We used a machine-learned model to estimate what the named method would give for every value below; these are not calculations or measurements. Some random noise has been added.

What does ML-predicted HSE give for the binding energy for neutral defects (> 0 is attractive) of a phosphorus–bromine defect pair (P_N–Br_N) in zinc-blende BN? about 1.0 eV.
Evaluating the pairing energy for neutral pair from neutral constituents (positive = bound) for the zinc-phosphorus pair (Zn_Ti–P_Ti) in rutile titanium dioxide (P4₂/mnm) with ML-predicted HSE gives 3.4 eV.
[ML-predicted r²SCAN] The bulk-to-interface segregation energy for Zn substituting for Ge in the interfacial region of pentatitanium trisilicide/germanium (100) (remark: an idealized interface) is -1.05 eV.
Property: interfacial work of separation (both surfaces relaxed, impurity retained by the one that binds it more strongly); system: iridium (111) on rock salt-structured strontium oxide (110) with a sheet density of 4.5e14 B atoms per cm² trapped beneath the film (remark: this method failed a lab check: a work of adhesion's change between two substrates); ML-predicted r²SCAN+rVV10 value: about 3.0 J/m^2.
